Estimated by a model fitted to DFT

Task: estimate the ML-r2SCAN+rVV10 result for K₂S₃(110) deposited on CaAgAs(0001).
Answer: work of separation 0.8 J/m²

Task: estimate the ML-r2SCAN+rVV10 result for Co₂Si(100) deposited on TaB(010).
Answer: work of separation 6.4 J/m²

Task: estimate the ML-r2SCAN+rVV10 result for Pnma NiGe(001) on Fm-3m ZrO2(110) (remark: this method failed a lab check: work of separation).
Answer: work of separation 1.6 J/m²

Task: estimate the ML-r2SCAN+rVV10 result for Ti₈C₅(01-15) deposited on YCuO₂(10-10) (remark: this method failed a lab check: work of separation).
Answer: work of separation 1.8 J/m²

Q: What does ML-r2SCAN+rVV10 give for P42/mnm SnO2(110) on R-3m SrCN2(01-12)?
A: The work of separation is 1.1 J/m².

Q: What does ML-r2SCAN+rVV10 give for ZrSi₂(010) deposited on Ta₂Si(112)?
A: The work of separation is 3.8 J/m².

Q: What does ML-r2SCAN+rVV10 give for TiGa₃(101) deposited on Ru(10-11)?
A: The work of separation is 4.6 J/m².

Q: What does ML-r2SCAN+rVV10 give for La(001) on GeO2(110) (rutile structure) (remark: this method failed a lab check: a work of adhesion's change between two substrates)?
A: The work of separation is 2.6 J/m².

Q: What does ML-r2SCAN+rVV10 give for NdS(100) deposited on MoSi₂(001)?
A: The work of separation is 1.7 J/m².

Q: What does ML-r2SCAN+rVV10 give for CaIr₂P₂(10-10) deposited on CaAgAs(10-10)?
A: The work of separation is 1.9 J/m².

Task: estimate the ML-r2SCAN+rVV10 result for TlBiTe₂(10-14) deposited on KBr(100).
Answer: work of separation 0.4 J/m²

Q: What does ML-r2SCAN+rVV10 give for Ti₂GaN(0001) deposited on VB(010)?
A: The work of separation is 5.9 J/m².